Estimates for ideal, clean interfaces

ML-estimated r²SCAN+rVV10 predicts that the body-centered tetragonal In (110)/rhombohedral NdAlO3 (01-12) interface (remark: this method failed a lab check: work of separation) has a work of separation (WoS) of 0.92 J m⁻².
ML-estimated r²SCAN+rVV10 predicts that the zircon-type TbVO4 (110)/cuprite Cu2O (111) interface has a work of separation (WoS) of 1.25 J m⁻².
ML-estimated r²SCAN+rVV10 gives P63/mmc MnAs(10-10) on P6/mmm YSi2(10-11) a work of separation (WoS) of 1.32 J m⁻².
ML-estimated r²SCAN+rVV10 predicts that the bcc W (100)/defect chalcopyrite ZnAl2Se4 (001) interface (remark: this method failed a lab check: work of separation) has a work of separation (WoS) of 2.4 J m⁻².